Rough figures, taken from calculations and perturbed at random

Task: estimate the approximate HSE06 result for a Ga–Zn defect pair (Ga_Al–Zn_Al) in α-Al2O3 in R-3c.
Answer: E_b for Ga_Al^{×} + Zn_Al^{×} → (Ga_Al-Zn_Al)^{×} (energy released on pairing) 0.01 eV

Task: estimate the approximate HSE06 result for Zr on Hf's site next to a vacancy of Hf in HfO2 in Pca21 (remark: the host may rearrange around Zr_Hf–v_Hf(-1); Zr_Hf–v_Hf can rearrange into a lower defect; the host may rearrange around v_Hf(-1); v_Hf can rearrange into a lower defect).
Answer: E_b for Zr_Hf^{×} + V_Hf′ → (Zr_Hf-V_Hf)′ (energy released on pairing) 0.05 eV

Task: estimate the approximate HSE06 result for a Sc–F defect pair (Sc_Si–F_i) in 4H-CSi.
Answer: E_b for E_F at midgap (energy released on pairing) 0.04 eV

Q: What does approximate HSE06 give for a Cu–F defect pair (Cu_Zn–F_O) in OZn?
A: The E_b for neutral pair from neutral constituents (energy released on pairing) is 0.71 eV.